Compound	Symmetry	Functional	Average electron effective mass [mₑ]
Lu2Zn2PoW4O12	Cc	ML-r2SCAN	2.04
Bi2(PO4)(OH)	P2_1/c	ML-r2SCAN	0.99
Ni3ZrO5	P3	ML-r²SCAN+U	7.3
NiIrF6	R-3	ML-r²SCAN+U	15.2
Ac2CoMnO6	Fm-3m	ML-r²SCAN+U	0.79
Ga2SnS	I-42d	ML-HSE06 with spin-orbit coupling where it matters, over all directions	0.084
Na2NiCu2O4F6·2H2O	P2_1/c	ML-r²SCAN+U	6.6
MnZnTe4O10	P42/nbc	ML-r²SCAN+U	1.71